Estimates for ideal, clean interfaces

According to ML-predicted r²SCAN+rVV10, an orthorhombic Ag3Sn(100)/hexagonal LaCu2(10-11) junction has an interface separation energy of 1.94 J/m2.
At the ML-predicted r²SCAN+rVV10 level, a cubic Mg2Sn(111)/cubic SiC2N4(111) junction shows an interface separation energy of 1.06 J/m2.
At the ML-predicted r²SCAN+rVV10 level, I4/mmm SnF4(001) on F-43m ZnSe(110) shows an interface separation energy of 0.19 J/m2.
According to ML-predicted r²SCAN+rVV10, a hexagonal Lu(10-10)/cubic RbAu(100) junction (remark: this method failed a lab check: work of separation) has an interface separation energy of 1.64 J/m2.